These calculated values have been blurred a little, so none is exact

1. germanium, interstitially diffusing Ga carrying total charge +1: approximate r2SCAN migration barrier (in all three dimensions) 1.33 eV
2. monoclinic ZrO2, substitutional Ti on the Zr sublattice paired with a vacancy on the Zr site: approximate HSE06 (remark: Ti_Zr–v_Zr can rearrange into a lower defect; v_Zr can rearrange into a lower defect) energy gain upon Ti_Zr(0) + v_Zr(-4) → Ti_Zr–v_Zr(-4) 0.66 eV